Surrogate-model predictions

TaGe2(0001) on Pd3Sn(111) by ML-estimated r2SCAN+rVV10 → work of separation 3 J/m²
Si-terminated caesium chloride-type RuSi(111)–Sc(0001) interface by ML-estimated r2SCAN+rVV10 (remark: this method has passed no lab check, and failed one on pairs that react) → work of separation 3.9 J/m²
LiPd(0001) on Zr2Si(001) by ML-estimated r2SCAN+rVV10 → work of separation 3.9 J/m²
Au(110) on Cu3NbSe4(110) by ML-estimated r2SCAN+rVV10 (remark: this method failed a lab check: work of separation) → work of separation 1.1 J/m²
Cr3Si(100) on ZnSe2(100) by ML-estimated r2SCAN+rVV10 (remark: this method failed a lab check: work of separation) → work of separation 3.3 J/m²
HfTe2(0001) on Lu2Si2O7(110) by ML-estimated r2SCAN+rVV10 (remark: this method failed a lab check: work of separation) → work of separation 0.4 J/m²
Fm-3m Ca(110) on P-6m2 NbN(10-10) by ML-estimated r2SCAN+rVV10 → work of separation 2.2 J/m²
As(0001) on CaTe(100) by ML-estimated r2SCAN+rVV10 (remark: this method failed a lab check: work of separation) → work of separation 0.3 J/m²